The numbers that follow are not calculations or measurements: all are machine-learned estimates of what the specified method would give. Some random noise has been added.

System: interstitial Co adjacent to a Nb substitutional on Ti in rutile (titania); functional: ML-predicted HSE06; pair binding energy (neutral pair from neutral constituents, positive if bound): 0.09 eV.
We consider vanadium replacing gallium next to an interstitial sodium atom in CuAu-type In0.5Ga0.5As (an ordered alloy), for which the ML-predicted HSE06 pairing energy for neutral pair from neutral constituents (energy cost of separating the pair) is 0.3 eV.
With exchange and correlation described by ML-predicted HSE06, the pairing energy (neutral defects, positive if bound) for Se on O's site next to interstitial Zn in anatase TiO2 (I41/amd) is 0.5 eV.
In the case of the Na<sub>i</sub>–Ta<sub>i</sub> complex in cubic AsB, the binding energy (positive if they attract) (between neutral defects) from ML-predicted HSE06 is 1.6 eV.
What does ML-predicted HSE06 give for the E$_{bind}$ (neutral defects, positive means attraction) of a pair made of Cl on the C site and Te on the C site in 4H-carborundum (P6$_{3}$mc, no. 186)? -0.1 eV.
